formula, space group, theory, C33 [GPa]
hexagonal Ge2Ir3Mg3Si, P-62m, ML-r2SCAN meta-GGA, 207